Machine-learning estimates for materials that may not exist:

formula & symmetry & method & remark & result \\
\hline
Pt₈Cu₂DyCa₂ & Pmmm, no. 47 & ML-DFT (r2SCAN) & 4f levels left out & predicted bandgap 0.0 eV \\
Bi₂PtSr₈ & C2/m, no. 12 & ML-DFT (r2SCAN) & - & ΔEf -0.6 eV/atom \\